Estimates, from a fitted model

compound | ML-estimated volume per atom [Å^3]
Bi0.97Er0.03I, 40
CoAgS2, 17.2
Ba2MnSi2Se7, 28
BiNdSe2Br2, 29
PAgPb2O4, 16.1
BiInNd4S9, 23
Fe3YSiO8, 11.1
Ta2Na2Ba3O9, 15.5
GaI, 33
BiFe5 (P4/mmm, #123), 14.2
CrMgH2O5, 10.9
Co2Sr3Br2O5, 16.3
Bi2TiCe2Na2SiO12 (P-1, #2), 14.0
Ba0.92Ca0.08BePO4F, 12.4
Ni50Ti35Au7.5Ir7.5, 13.3
Fe4LaC3O12, 10.8